CsNaF3 (#12) was studied in ML-r²SCAN, where its electron density of states mass equals 14.2 m_e.